Estimates, from a fitted model

Columns: ML-estimated linear expansion coefficient [10⁻⁶/K]; ML-estimated coefficient of thermal conductivity [W m⁻¹ K⁻¹]
PbTa2O6 (P-31m) = 5.8 2.25
As7HoZn9 = 13.4 2.05
K2PbO2 = 24.0 1.43
Sn2Rh3 = 11.2 15.2
NiPd2Pt = 12.4 78
BaFeBO3F2 = 11.8 3.86
aluminum monoselenide = 10.2 14.3
K0.12Cs2.88CoI4NO3 = 31.1 0.63
GdGe2Ru3 = 8.9 11.5
Zr2Al2BaO8 = 5.6 2.49
Cu0.97Tl0.03Zn2InSe4 = 8.8 3.26
K7SbO6 = 25.2 1.45
AgGa5S8 = 8.3 1.92
S1.745Mg1.745Y0.01Ge2 = 12.5 4.31
K3P5O14 = 23.8 1.85
Co0.07Mg0.93O = 11.9 11.8